These calculated values have been blurred a little, so none is exact

Q: What does approximate HSE06 give for C on the Si site paired with a vanadium substitutional on Si in 4H-SiC (#186)?
A: The donor level (+1/0) above E_v is 1.07 eV.

Q: What does approximate HSE06 give for N on O's site next to Ta on Hf's site in HfZrO4 (Pc) (an ordered alloy)?
A: The binding energy (positive if they attract) (N_O(+3) + Ta_Hf(+1) → N_O–Ta_Hf(+4)) is 0.03 eV.

Task: estimate the approximate HSE06 result for a complex of Ge at an Al site and substitutional Li on the Al sublattice in wurtzite AlN.
Answer: binding energy at E_F = the valence band's top -0.33 eV

Q: What does approximate HSE06 give for substitutional N on the O site adjacent to N on the O sublattice in baddeleyite (ZrO2)?
A: The transition level above valence band (+2/+1) is 2.79 eV.

Task: estimate the approximate HSE06 result for a complex of N at an O site and interstitial Cu in α-Al2O3 (R-3c).
Answer: energy of the +1/0 transition above the valence band top 4.23 eV

Q: What does approximate HSE06 give for the Lu_Hf-Y_Hf complex in baddeleyite-type HfO2?
A: The energy gain upon Lu_Hf(-1) + Y_Hf(-1) → Lu_Hf–Y_Hf(-2) is -0.06 eV.

Q: What does approximate HSE06 give for the H_i-H_i complex in bixbyite In2O3 (Ia-3)?
A: The charge-neutral pair binding energy is -0.06 eV.

Q: What does approximate r2SCAN give for La migration by the interstitial mechanism in Y2O3 (Ia-3) (bixbyite, charge +3)?
A: The energy barrier for diffusion (excluding formation) (in all three dimensions) is 2.11 eV.

Task: estimate the approximate r2SCAN result for Cr(i) with charge 0 in SiO2 (P3221) (α-quartz, unpaired electrons: 4).
Answer: migration energy (along [0 0 1]) 1.14 eV

Q: What does approximate HSE06 give for the 0 state of the Ru interstitial in Si (diamond-cubic, unpaired electrons: 2) (remark: By the program's test, r2SCAN's top is a crossing of two electronic states, and not a smooth saddle)?
A: The hopping barrier for long-range diffusion (in all three dimensions) is 0.69 eV.

Q: What does approximate r2SCAN give for the interstitial In atom, q = +1 in MoS2 (P63/mmc) (bulk 2H) (remark: r2SCAN's barrier changed by -0.25 eV from the smaller supercell to the larger, so it may not be converged in the cell's size)?
A: The migration energy (within the (0 0 1) plane) is 1.44 eV.

Q: What does approximate HSE06 give for P replacing a Ge atom next to a vacant O site in quartz-type GeO2 (remark: P_Ge–v_O(0) is lower with its parts further apart)?
A: The transition level below conduction band (+1/0) is 0.41 eV.

Task: estimate the approximate r2SCAN result for interstitial Pt diffusion in HfSiO4 (I41/amd) (zircon-type, charge +2).
Answer: kinetic barrier to long-range diffusion (along [0 0 1]) 0.77 eV

Task: estimate the approximate HSE06 result for substitutional Ti on the Si sublattice beside a Mg_Si substitution in beta-Si3N4 (P63/m) (remark: some electrons of Mg_Si–Ti_Si(-3) may be the host's own).
Answer: binding energy associated with Mg_Si(-2) + Ti_Si(-1) → Mg_Si–Ti_Si(-3) -0.9 eV

Task: estimate the approximate HSE06 result for substitutional F on the O sublattice paired with Li replacing a Zn atom in InGaZnO4 (P2/m) (an ordered alloy).
Answer: binding energy (positive if they attract) (F_O(+1) + Li_Zn(0) → F_O–Li_Zn(+1)) 0.31 eV

Q: What does approximate HSE06 give for C replacing a N atom next to a Si atom occupying a B site in hexagonal BN?
A: The binding energy (positive if they attract) (C_N(0) + Si_B(+1) → C_N–Si_B(+1)) is 0.25 eV.

Q: What does approximate HSE06 give for the Ti_Ga substitutional defect paired with Ge substituting for Ga at nearest-neighbour distance in β-Ga2O3 (C2/m)?
A: The pair binding energy (Ge_Ga(+1) + Ti_Ga(0) → Ge_Ga–Ti_Ga(+1)) is 0.33 eV.

Q: What does approximate HSE06 give for an empty O lattice site as a nearest neighbour of a vacancy on the Ti sublattice in anatase TiO2?
A: The charge-conserving binding energy for v_O(+2) + v_Ti(-4) → v_O–v_Ti(-2) is 1.85 eV.

Task: estimate the approximate r2SCAN result for Zr(W) diffusing via V(W) in bcc W.
Answer: activation energy for migration (in all three dimensions) 1.77 eV

Q: What does approximate HSE06 give for the nearest-neighbour configuration of interstitial H and a single H interstitial in zircon-type ZrSiO4?
A: The binding energy with the Fermi level at the host's own trapped electron's level is -0.23 eV.